Machine-learning estimates, not calculations

* LiI(100) (Fm-3m)/ZnAl2Te4(100) (I-4): ML-estimated r2SCAN+rVV10 work of separation 0.18 J/m²
* Mo(100) (Im-3m)/GeTe(100) (Fm-3m): ML-estimated r2SCAN+rVV10 (remark: this method failed a lab check: work of separation) work of separation 3.37 J/m²
* NbGe2(0001) (P6222)/MgGeAs2(110) (I-42d): ML-estimated r2SCAN+rVV10 (remark: this method failed a lab check: work of separation) work of separation 1.5 J/m²
* YPO4(100) (I41/amd)/La2O3(0001) (P-3m1): ML-estimated r2SCAN+rVV10 work of separation 1.42 J/m²
* LaPt2(111) (Fd-3m)/Ti2GaN(0001) (P63/mmc): ML-estimated r2SCAN+rVV10 work of separation 3.43 J/m²
* Co(0001) (P63/mmc)/PtGe(011) (Pnma): ML-estimated r2SCAN+rVV10 work of separation 2.69 J/m²
* Rh(111) (Fm-3m)/Ni2Ge(100) (Pnma): ML-estimated r2SCAN+rVV10 work of separation 3.63 J/m²
* NiB(111) (Cmcm)/SrGd2O4(100) (Pnma): ML-estimated r2SCAN+rVV10 (remark: this method failed a lab check: work of separation) work of separation 0.61 J/m²